compound, space group, theory, estimated V(dE_g/dV) [eV]
SrMgAsF, P4/nmm, ML-r2SCAN, -0.05
copper cadmium indium sulfide CuCd₃InS₅, #5, ML-r2SCAN, -2.80
TaCsSiS₅, #2, ML-r²SCAN+rVV10, 1.93
Fe₄Mg₅ThCaP₁₆, #4, ML-r2SCAN, -0.41